Machine-learning estimates, not calculations

InGaZnO4 (P2/m), Be on In's site next to Sr on In's site, an ordered alloy
functional: ML-HSE06
binding energy of the complex formed via Be_In(-1) + Sr_In(-1) → Be_In–Sr_In(-2): -0.03 eV

diamond, B substituting for C directly beside a single F atom replacing C
functional: ML-HSE06
remark: shallow levels aren't counted
depth of the -1/-2 level below the CBM: 0.49 eV

4H-SiC (P63mc), Sb_C-Li_i complex
functional: surrogate HSE06
remark: shallow levels aren't counted
(+2/0) level measured from the valence band maximum: 2.47 eV

monoclinic ZrO2 (P21/c), complex of calcium replacing a zirconium atom and a beryllium atom at an interstitial site
functional: ML-predicted HSE06
remark: shallow levels aren't counted
transition level above valence band (0/-2): 4.75 eV

monoclinic HfO2 (P21/c), substitutional N on the O site next to Te on the O sublattice
functional: ML-predicted HSE06
remark: shallow levels aren't counted
transition level for +3/+1 relative to the VBM: 1.92 eV

α-BeO, I in place of one O atom paired with interstitial Na
functional: surrogate HSE06
defect-pair binding energy for I_O(-1) + Na_i(+1) → I_O–Na_i(0): 1.84 eV

SnO2 (P42/mnm), Pd_i with charge 0, rutile
functional: surrogate r2SCAN
migration barrier: 0.35 eV

h-BN (P63/mmc), nearest-neighbor pair of W on the B site and a Se atom occupying a N site
functional: estimated HSE06
remark: shallow levels aren't counted
E(+3/+2) − E_VBM: 0.96 eV

β-Ga2O3, As on O's site next to interstitial O
functional: ML-predicted HSE06
complex binding energy, As_O(+3) + O_i(0) → As_O–O_i(+3): 2.58 eV

bulk 2H-MoS2, Ge on Mo's site next to Ta on Mo's site
functional: estimated HSE06
defect-pair binding energy for Ge_Mo(-1) + Ta_Mo(-1) → Ge_Mo–Ta_Mo(-2): -0.42 eV

diamond-cubic Ge (Fd-3m), N_i-Ni_i pair
functional: ML-estimated HSE06
binding energy (positive if they attract) (N_i(-1) + Ni_i(0) → N_i–Ni_i(-1)): 0.75 eV

litharge-type SnO, F atom at an interstitial site beside Lu in place of one Sn atom
functional: ML-predicted HSE06
remark: shallow levels aren't counted
transition level above valence band (0/-1): 0.36 eV

Hf0.5Zr0.5O2 in hafnia's polar orthorhombic form, with Hf and Zr in alternate (001) planes, C replacing a Zr atom paired with a P_Hf substitution
functional: estimated HSE06
binding energy (positive if they attract) (C_Zr(0) + P_Hf(+1) → C_Zr–P_Hf(+1)): 1.18 eV

TiO2, mobile interstitial W [+4], rutile
functional: surrogate r2SCAN
diffusion barrier: 1.75 eV

silicon, Ag replacing a Si atom paired with substitutional Y on the Si sublattice
functional: surrogate HSE06
pair binding energy (Ag_Si(0) + Y_Si(+1) → Ag_Si–Y_Si(+1)): 1.85 eV

Al2O3, O-site I with an adjacent O vacancy with charge +1, corundum
functional: estimated r2SCAN
migration energy: 4.82 eV

SiGe, ordered as zinc blende (the real alloy is random), V_Si-Mn_i complex
functional: ML-HSE06
remark: shallow levels aren't counted
ε(+1/0) above the valence band maximum: 0.14 eV

cuprite Cu2O, interstitially diffusing N in charge state -1
functional: ML-predicted HSE06
migration barrier: 0.96 eV

bixbyite In2O3 (Ia-3), Al on the In site paired with a H interstitial
functional: ML-estimated HSE06
binding energy of the pair in charge state +1: 0.23 eV

wurtzite AlN, V_Al-Ni_i complex
functional: ML-estimated HSE06
binding energy (positive if they attract) (between neutral defects): 4.3 eV

β-Si3N4, In on Si's site next to Mg on Si's site
functional: ML-predicted HSE06
remark: shallow levels aren't counted
position of the +1/0 level above the VBM: 0.16 eV

zircon, ZrSiO4, N on O's site next to N on O's site
functional: surrogate HSE06
remark: shallow levels aren't counted
CBM-referenced depth of ε(+3/+2): 4.7 eV

HfSiO4, Nb atom at an interstitial site, q = +2, zircon-type
functional: ML-r2SCAN
migration barrier: 0.51 eV

zinc-blende GaAs, nearest-neighbor pair of Zr substituting for Ga and Cd at a Ga site
functional: ML-estimated HSE06
fixed-charge binding energy for Cd_Ga(-1) + Zr_Ga(+1) → Cd_Ga–Zr_Ga(0): 0.31 eV

bixbyite Sc2O3, Be substituting for Sc in the first coordination shell of a single Fe interstitial
functional: ML-HSE06
remark: shallow levels aren't counted
ε(0/-1) − E_V: 4.46 eV

sinoite (Si2N2O), one Zn atom in place of a host Si atom as a nearest neighbour of the B_Si substitutional defect
functional: ML-predicted HSE06
association energy for B_Si(0) + Zn_Si(-1) → B_Si–Zn_Si(-1): 0.9 eV

rock-salt MgO, Zn at a Mg site beside Ba substituting for Mg
functional: ML-predicted HSE06
binding energy (positive if they attract) (between neutral defects): 0.29 eV

wurtzite ZnO (P63mc), La substituting for Zn directly beside one Ge atom in place of a host Zn atom
functional: estimated HSE06
binding energy (positive if they attract) (Ge_Zn(0) + La_Zn(+1) → Ge_Zn–La_Zn(+1)): 0.2 eV

zinc-blende AlAs, germanium replacing an aluminum atom next to a nickel atom at an interstitial site
functional: estimated HSE06
remark: shallow levels aren't counted
+2/+1 level below the conduction band minimum: 2 eV

α-quartz SiO2 (P3221), Fe_Si substitution paired with a Zn atom occupying a Si site
functional: estimated HSE06
binding energy (positive if they attract) (between neutral defects): 1.27 eV

fcc Rh, Nb on Rh moving with a neighbouring V_Rh
functional: ML-estimated r2SCAN
long-range migration barrier: 1.79 eV

α-quartz GeO2, Co interstitial adjacent to Al on the Ge sublattice
functional: ML-estimated HSE06
remark: shallow levels aren't counted
energy of the +1/0 transition above the valence band top: 3.25 eV